Machine-learning estimates, not calculations

CoAl(110) on top of Si-terminated Ti3SiC2(0001); ML-estimated r2SCAN+rVV10 (remark: this method has passed no lab check, and failed one on pairs that react); work of separation: 3.77 J/m²
TaNi2(001) [I4/mmm]/PtS2(0001) [P-3m1] interface; ML-estimated r2SCAN+rVV10 (remark: this method failed a lab check: work of separation); work of separation: 2.11 J/m²
LuMg(100) [Pm-3m]/WO3(001) [P4/nmm] interface; ML-estimated r2SCAN+rVV10 (remark: this method failed a lab check: work of separation); work of separation: 4.5 J/m²
Y2C(10-14) [R-3m]/HfO2(100) [P42/nmc] interface; ML-estimated r2SCAN+rVV10 (remark: this method failed a lab check: work of separation); work of separation: 2.51 J/m²
YB4(100) [P4/mbm]/Be(0001) [P63/mmc] interface; ML-estimated r2SCAN+rVV10; work of separation: 2.1 J/m²
MgPd(111) [Pm-3m]/Hf5Ge3(0001) [P63/mcm] interface; ML-estimated r2SCAN+rVV10; work of separation: 3.85 J/m²
Zr(0001) on top of C49-structured TiSi2(010); ML-estimated r2SCAN+rVV10 (remark: this method has passed no lab check, and failed one on pairs that react); work of separation: 3.82 J/m²
Cs(110) [Im-3m]/HfN(100) [Fm-3m] interface; ML-estimated r2SCAN+rVV10; work of separation: 0.36 J/m²
HfZrO4(102) [P21] [ferroelectric hafnia (210)]/K3P(10-10) [P63/mmc] interface; ML-estimated r2SCAN+rVV10; work of separation: 1.03 J/m²
Hf(0001) [P63/mmc]/TiTc(111) [Pm-3m] interface; ML-estimated r2SCAN+rVV10; work of separation: 4.75 J/m²
Fm-3m Tl2PtCl6(111) on R-3m RbErO2(0001); ML-estimated r2SCAN+rVV10; work of separation: 0.51 J/m²
P21/c NdPO4(001) on I4/mmm Ca4Bi2O(001); ML-estimated r2SCAN+rVV10; work of separation: 0.85 J/m²